Approximate values from a learned model for possibly hypothetical materials (not calculations).

[ML-r2SCAN+rVV10] amorphous SiTeSeS (atomic ratio Si:Te:Se:S = 43:6:27:24) (remark: a learned potential made the glass): modulus of elasticity in tension = 22.5 GPa
[ML-r2SCAN] orthorhombic SrMgInAl₂ (Imm2): compression modulus = 48.8 GPa